Estimates, from a fitted model

# ML-estimated thermal conductivity [W/(m K)]; ML-estimated melting point [kelvin]
Mg2Ge0.9Si0.1 = 4.3, 1339
Si2.98Ge0.02Ti3.71O0.22 = 11, 2183
ZrNiAs = 8, 1892
Dy2S7Si2 = 1.5, 1438
Zn4CoS5 = 4.9, 1667
FeI3 (P63/mcm) = 1.0, 622
Fe2.83Co0.01O4 = 10, 1740
Ag0.1Cu0.88Ga0.35In0.65Se2 = 2.2, 1187
NaRhS2 = 4.7, 1416
Ba2SbBr7 = 0.35, 846
AgScTeO (P4/nmm) = 1.5, 1511
NaBTe2 = 2.1, 816
LiYbBi = 2.0, 1315
Sr2LuGe2Te3F7 = 1.2, 1115
CrSnTe3 = 1.2, 1003
Rb2Ta2Te6 = 0.56, 1169